Surrogate-model predictions for possibly hypothetical materials (not calculations):

Q: What does ML-r²SCAN give for La4N3S in R-3m?
A: The Drude plasma energy ħΩ_p is 2.99 eV.

Q: What does ML-r²SCAN give for the (110) surface of Ge6S7 in Cmcm?
A: The surface energy is 0.12 J/m².